Estimates for ideal, clean interfaces

| formula | theory | remark | work of separation [J/m²] |
|---|---|---|---|
| film of P6̄2m TaN (101̄0) on P2/c InTaO₄ (010) | ML-r2SCAN+rVV10 | this method failed a lab check: work of separation | 2.98 |
| film of P6₃/mmc Ti₂GaN (0001) on Fm3̄m PaAs (100) | ML-r2SCAN+rVV10 | - | 3.21 |